Machine-learning estimates, not calculations

An Y–Li defect pair (Y_Mg–Li_i) in MgO was studied in ML-estimated HSE06, where its pair binding energy for Y_Mg (q = 0) + Li_i (q = +1) + e⁻ -> (Y_Mg–Li_i) (q = 0) (positive = bound) equals 0.53 eV.
Within ML-predicted HSE06, a C–vacancy defect pair (C_Sb–V_Ga) in GaSb is found to have a pair binding energy for n-type limit, EF = Ec (positive = bound) of -0.72 eV.
Within ML-estimated HSE06, a Hf–P defect pair (Hf_La–P_La) in rhombohedral LaAlO3 (space group R-3c) is found to have a pair binding energy for Hf_La (q = +1) + P_La (q = 0) -> (Hf_La–P_La) (q = +1) (positive = bound) of 0.49 eV.
Within ML-estimated HSE06, Ca on Si's site next to interstitial O in 4H-SiC (space group P63mc) is found to have a pair binding energy for Ca_Si (q = +1) + O_i (q = +1) -> (Ca_Si–O_i) (q = +2) (positive = bound) of 1.43 eV.
Within surrogate HSE06, Sc on Sn's site next to a vacancy of O in α-SnO (space group P4/nmm) is found to have a pair binding energy for neutral defects (positive = bound) of 0.54 eV.
Within surrogate HSE06, interstitial Cr next to interstitial Cu in C (space group Fd-3m) is found to have a pair binding energy for neutral defects (positive = bound) of 2.96 eV.
Within ML-HSE06, a Ba–vacancy defect pair (Ba_Si–V_Si) in beta-Si3N4 is found to have a pair binding energy for Ba_Si (q = -2) + V_Si (q = -4) -> (Ba_Si–V_Si) (q = -6) (positive = bound) of -1.35 eV.
Within ML-estimated HSE06, interstitial Co next to interstitial Li in wurtzite ZnO (space group P63mc) is found to have a pair binding energy for neutral defects (positive = bound) of -0.4 eV.
Sn replacing Ga next to an interstitial vanadium atom in GaP was studied in estimated HSE06, where its pair binding energy for Sn_Ga (q = +1) + vanadium_i (q = +2) -> (Sn_Ga–vanadium_i) (q = +3) (positive = bound) equals -0.77 eV.
Bi migration by the vacancy mechanism in Si (space group Fd-3m) (diamond-cubic, on Si's site, paired with a vacancy of Si, charge -2) was studied in ML-r²SCAN, where its migration barrier equals 1.9 eV.
B migration by the interstitial mechanism in HfSiO4 (space group I41/amd) (zircon-type, charge +1) was studied in estimated r²SCAN, where its migration barrier equals 1.18 eV.
Within estimated HSE06, a Be–Sn defect pair (Be_Zn–Sn_In) in InGaZnO4 (space group P2/m) (an ordered alloy) (remark: shallow levels aren't counted) is found to have a (2+/+) charge transition level above the VBM of 0.01 eV.